Values estimated by a neural network (not first-principles results):

With ML-r2SCAN+rVV10, we obtain for In2Sn10SbTe5Se4 (space group C2/m) a CIELAB lightness L* of 85.
With ML-r²SCAN, we obtain for La6Al2PtSe (space group Fm-3m) a CIELAB lightness L* of 78.
Calculations on Rh2CrSi (space group Cmcm) with ML-r²SCAN yield a CIELAB lightness L* of 79.
With ML-r2SCAN+rVV10, we obtain for Pu24P4Se7S12N (space group P3m1) a CIELAB lightness L* of 64.
With ML-r²SCAN, we obtain for Mg6PdPt (space group R-3m) a CIELAB lightness L* of 81.
Calculations on Hf3Ga2Sb (space group Pbcm) with ML-r²SCAN yield a CIELAB lightness L* of 75.
With ML-r²SCAN, we obtain for Ca3Pt4Bi2Sb2 (space group P-1) a CIELAB lightness L* of 75.
With ML-r²SCAN, we obtain for YTi3Ga2Ni6B2C (space group P1) a CIELAB lightness L* of 77.
With ML-r²SCAN, we obtain for La3Y4Be12Cr3 (space group R3m) a CIELAB lightness L* of 80.
With ML-r²SCAN, we obtain for TiW2N3 (space group R32) a CIELAB lightness L* of 75.
With ML-r2SCAN+rVV10, we obtain for Np6Sb2TeS3 (space group C2/m) a CIELAB lightness L* of 65.
Calculations on Zr2Ni21W6 (space group P1) with ML-r²SCAN yield a CIELAB lightness L* of 81.
Calculations on Pt2PdSi (space group Cmcm) with ML-r²SCAN yield a CIELAB lightness L* of 79.
With ML-r²SCAN, we obtain for Sr3Pd2Cu3 (space group Cmcm) a CIELAB lightness L* of 74.
With ML-r²SCAN, we obtain for SnMo2 (space group P6/mmm) a CIELAB lightness L* of 80.
With ML-r²SCAN, we obtain for Hf11MgNbAl6N19 (space group Pc) a CIELAB lightness L* of 72.
With ML-r2SCAN+rVV10, we obtain for Li6ScSi9Ir3 (space group P6_3mc) a CIELAB lightness L* of 73.
With ML-r²SCAN, we obtain for La2RhIr3 (space group R-3m) a CIELAB lightness L* of 83.
Calculations on SrAs5Ge2 (space group Immm) with ML-r²SCAN yield a CIELAB lightness L* of 72.
With ML-r²SCAN, we obtain for Cu2O2B (space group C2/c) a CIELAB lightness L* of 55.
With ML-r²SCAN, we obtain for V9Mo9Pd2 (space group Immm) a CIELAB lightness L* of 82.
With ML-r²SCAN, we obtain for Mn6AlSi5 (space group Immm) a CIELAB lightness L* of 75.
With ML-r²SCAN, we obtain for Ti2TaAc (space group P4/mmm) a CIELAB lightness L* of 80.
Calculations on Sn2Pd3ZnSi4 (space group P-4m2) with ML-r²SCAN yield a CIELAB lightness L* of 80.
With ML-r²SCAN, we obtain for Ba2Ag4SnSb3 (space group P-4m2) a CIELAB lightness L* of 69.
Calculations on Y5Ag4Au (space group P4/mmm) with ML-r²SCAN yield a CIELAB lightness L* of 69.
With ML-r²SCAN, we obtain for Sc3Cu2Mg3 (space group P-62m) a CIELAB lightness L* of 82.
With ML-r²SCAN, we obtain for Al9VZn9Cu2Si6Pt3 (space group P4mm) a CIELAB lightness L* of 80.
With ML-r2SCAN+rVV10, we obtain for TiBi4 (space group P4/mcc) a CIELAB lightness L* of 81.
Calculations on La4RuGa3 (space group Pmm2) with ML-r²SCAN yield a CIELAB lightness L* of 79.
Calculations on TiAgBiTe3 (space group P-3m1) with ML-r²SCAN yield a CIELAB lightness L* of 76.
With ML-r²SCAN, we obtain for Mg3Ni2Mn3 (space group P-62m) a CIELAB lightness L* of 80.